A fitted model's guesses for known or invented materials (not first-principles results).

Compound, Space group, Theory, Minimum Drude plasma frequency over polarization directions [eV]
orthorhombic Y2MgIr2, "Immm, orthorhombic", ML-r²SCAN, 3.30
rhombohedral CaLa2Bi9, "R-3m, rhombohedral", ML-r²SCAN, 4.11
rhombohedral Au3Ni8Al, "R3m, rhombohedral", ML-r²SCAN, 4.05
tetragonal Sr2AuGa, "P4/mmm, tetragonal", ML-r²SCAN, 3.79
La2Mg6Ge, P-3m1, ML-r²SCAN, 3.00
tetragonal ScPd4Au3, "I4/mmm, tetragonal", ML-r²SCAN, 3.37
CaNi2Rh3, P6/mmm, ML-r²SCAN, 4.66
Mo4SnC2Sb, P-6m2, ML-r²SCAN, 3.12
NiAgAu4, P21/c, ML-r²SCAN, 4.84
CaSc3Pt2, Pmc21, ML-r²SCAN, 1.66
orthorhombic Sr2PtSi3, "Pmm2, orthorhombic", ML-r²SCAN, 2.48
tetragonal NiNb6, "I4/mmm, tetragonal", ML-r²SCAN, 4.24
trigonal La9Cd10Sn2Sb2, "P-31m, trigonal", ML-r2SCAN+rVV10, 1.49
Zr8Zn4CN3, P-3m1, ML-r²SCAN, 1.83
ScZrCu6, Pmm2, ML-r²SCAN, 3.50
orthorhombic BaY2AlAg3Sn2, "Cmcm, orthorhombic", ML-r²SCAN, 1.66
Ti2AsTe, P63/mmc, ML-r2SCAN+rVV10, 2.42
orthorhombic Zr10AlCu8Ag4Au3, "Amm2, orthorhombic", ML-r²SCAN, 1.62
trigonal Zn8CoRu2Pt3, "P-3m1, trigonal", ML-r²SCAN, 2.84
MgAg3, P3m1, ML-r²SCAN, 7.39
rhombohedral YFe2Ge, "R-3m, rhombohedral", ML-r²SCAN, 2.08
trigonal W2PdMg3Ga2, "P3m1, trigonal", ML-r²SCAN, 2.25
orthorhombic Ca5Sn3, "Cmcm, orthorhombic", ML-r²SCAN, 0.97
orthorhombic SrAg5In7, "Imm2, orthorhombic", ML-r²SCAN, 4.69
hexagonal Hf3Mg3Zn2Ag4Rh12, "P-6m2, hexagonal", ML-r²SCAN, 3.25
TiPt4In3, Pmma, ML-r²SCAN, 2.54
CaPd3Ge2, Imma, ML-r²SCAN, 2.91
monoclinic Au5In2Ge2, "C2/m, monoclinic", ML-r²SCAN, 4.68
tetragonal WFeNi2, "I4/mmm, tetragonal", ML-r²SCAN, 3.78
Y2Fe8Co4Te2Rh3, P4/mmm, ML-r²SCAN, 2.26
tetragonal Ni4PtGa5, "P4/mbm, tetragonal", ML-r²SCAN, 5.97
tetragonal Zr3Ti7Al6As8W6, "I4/m, tetragonal", ML-r²SCAN, 1.80